Estimated by a model fitted to DFT

formula	theory	work of separation [J/m^2]
MoTe₂(0001) (P6₃/mmc)/CdSe(110) (F4̄3m)	ML-r2SCAN+rVV10	0.3
P63/mcm Hf5Si3(10-10) on Fd-3m HfW2(110)	ML-r2SCAN+rVV10	6.3